Surrogate-model predictions

surrogate r²SCAN+rVV10 predicts that the tetragonal MoO<sub>2</sub>(100)/α-B<sub>6</sub>O(01-12) interface (remark: this method failed a lab check: work of separation) has a separation work of 3.8 J m⁻².
surrogate r²SCAN+rVV10 predicts that P63/mcm Y5Si3(0001) on P-3m1 Sb2Te(0001) has a separation work of 2.2 J m⁻².
surrogate r²SCAN+rVV10 gives the monoclinic MoO<sub>2</sub>(100)/tetragonal TiGa<sub>3</sub>(001) interface a separation work of 2.4 J m⁻².
surrogate r²SCAN+rVV10 gives the orthorhombic Zr<sub>3</sub>AlN(001)/body-centered tetragonal In(110) interface a separation work of 2.1 J m⁻².
surrogate r²SCAN+rVV10 predicts that Pnma PtSi(100) on C2/m AlNbO4(001) (remark: this method failed a lab check: work of separation) has a separation work of 1.1 J m⁻².
surrogate r²SCAN+rVV10 gives the delafossite PtCoO<sub>2</sub>(01-12)/orthorhombic NiGe(001) interface a separation work of 2 J m⁻².
surrogate r²SCAN+rVV10 gives the orthorhombic PtSi(101)/orthorhombic IrGe(001) interface a separation work of 2.7 J m⁻².
surrogate r²SCAN+rVV10 gives the orthorhombic V<sub>3</sub>B<sub>4</sub>(112)/tetragonal Ti<sub>2</sub>N(110) interface a separation work of 4.6 J m⁻².
surrogate r²SCAN+rVV10 gives the tetragonal NbTe<sub>4</sub>(111)/fcc Pd(111) interface a separation work of 2.1 J m⁻².
surrogate r²SCAN+rVV10 predicts that the orthorhombic LaRh(001)/rutile IrO<sub>2</sub>(100) interface has a separation work of 3.5 J m⁻².
surrogate r²SCAN+rVV10 gives the half-Heusler NbFeSb(110)/cation-ordered rock-salt Li<sub>3</sub>NbO<sub>4</sub>(110) interface a separation work of 0.9 J m⁻².
surrogate r²SCAN+rVV10 predicts that I-42d MgGeAs2(001) on P4/nmm LaSF(001) has a separation work of 0.8 J m⁻².
surrogate r²SCAN+rVV10 gives the ε-Cu<sub>15</sub>Si<sub>4</sub>(100)/tetragonal MoSi<sub>2</sub>(001) interface a separation work of 2.8 J m⁻².
surrogate r²SCAN+rVV10 gives the cubic CoGa(110)/orthorhombic BaB<sub>2</sub>Se<sub>6</sub>(001) interface (remark: this method failed a lab check: work of separation) a separation work of 0.9 J m⁻².
surrogate r²SCAN+rVV10 gives the hexagonal Mo<sub>2</sub>GaC(10-10)/C15 ZrW<sub>2</sub>(110) interface a separation work of 3.9 J m⁻².
surrogate r²SCAN+rVV10 predicts that the L10 MnPt(110)/α-GaGeTe(0001) interface (remark: this method failed a lab check: work of separation) has a separation work of 0.9 J m⁻².
surrogate r²SCAN+rVV10 gives the tetragonal Nb<sub>5</sub>Si<sub>3</sub>(100)/orthorhombic VB(111) interface a separation work of 4.5 J m⁻².
surrogate r²SCAN+rVV10 gives the tetragonal NbPd<sub>3</sub>(101)/TiSi<sub>2</sub>(021) (Cmcm) interface a separation work of 4.1 J m⁻².
surrogate r²SCAN+rVV10 predicts that the tetragonal CdSiAs<sub>2</sub>(101)/tetragonal ZnGeAs<sub>2</sub>(101) interface has a separation work of 1 J m⁻².
surrogate r²SCAN+rVV10 gives the tetragonal SrMoO<sub>4</sub>(001)/trigonal BaSb<sub>2</sub>O<sub>6</sub>(10-12) interface a separation work of 1.1 J m⁻².
surrogate r²SCAN+rVV10 gives Fd-3m Bi2Ru2O7(111) on Fm-3m LaH2(111) a separation work of 4.1 J m⁻².
surrogate r²SCAN+rVV10 gives R3m InSe(0001) on I4/mmm Ba2SnO4(001) a separation work of 0.3 J m⁻².
surrogate r²SCAN+rVV10 predicts that the hexagonal SrAg<sub>5</sub>(0001)/α-CdP<sub>2</sub>(110) interface (remark: this method failed a lab check: work of separation) has a separation work of 1.2 J m⁻².
surrogate r²SCAN+rVV10 gives the orthorhombic Cr<sub>3</sub>C<sub>2</sub>(001)/bcc Nb(110) interface a separation work of 5.2 J m⁻².